Surrogate-model predictions

estimated r²SCAN+rVV10 predicts that a calcium(001) coating on MoSi-ended A15-type trimolybdenum silicide (001) (remark: this method has passed no lab check, and failed one on pairs that react) has a work of interfacial separation per unit area of 2.23 J/m².